Surrogate-model predictions

| Crystal | Space group | System | Method | Remark | Result |
|---|---|---|---|---|---|
| 4H-SiC | - | Cl_{C}–O_{C} | ML-estimated HSE06 | shallow levels aren't counted | charge-state transition level (0/1−) referenced to the VBM 2.83 eV |
| wurtzite ZnO | P63mc | K on Zn's site next to Ni on Zn's site | ML-predicted HSE06 | shallow levels aren't counted | charge-state transition level (1+/0) referenced to the VBM 0.34 eV |
| 2H-MoS2 | P6_3/mmc | defect pair of a Mo monovacancy and the vanadium interstitial | ML-estimated HSE06 | shallow levels aren't counted | charge-state transition level (0/1−) referenced to the VBM 0.48 eV |
| α-quartz SiO2 | P3221 | Sc on Si's site next to interstitial F | ML-estimated HSE06 | shallow levels aren't counted | charge-state transition level (1+/0) referenced to the VBM 0.38 eV |